# Estimates from a network trained on simulations

At the ML-r2SCAN+rVV10 level, WSSe monolayer (S side down)/Au(111) shows an ideal work of separation (unrelaxed) of 0.6 J m⁻².
At the ML-r2SCAN+rVV10 level, CsKSiSeS2 (C2/m) shows an effective mass of a hole (m*h) of 2.5 m₀.
At the ML-r2SCAN+rVV10 level, the (20-21) surface of Sc3GeCo2 (P63/mmc) shows a specific surface energy of 1.7 J m⁻².
At the ML-r2SCAN+rVV10 level, melt-quenched amorphous Si0.51B0.37Ba0.12O0.678N0.678 (remark: a learned potential made the glass) shows a density (d) of 2.9 g cm⁻³.
According to an ML model of an optimally tuned hybrid with spin-orbit coupling, Ba4Zn2MoWO12 (P3) has an estimated bandgap of 4.1 eV.
At the ML-r²SCAN level, Ba2Pd9As3(11-1) surface (C2/c) shows a vacuum work function of 3.3 eV.
At the ML-r²SCAN level, PtGe2 on AlP(001) shows an interface energy per unit area of 0.8 J m⁻².
According to ML-r²SCAN, amorphous SiO2/HfO2 with an oxide layer of 50% Li and 50% Te (remark: a learned potential made the glass; this method failed a lab check; the HfO2 is largely crystalline) has a threshold voltage shift ΔVth of -0.94 V.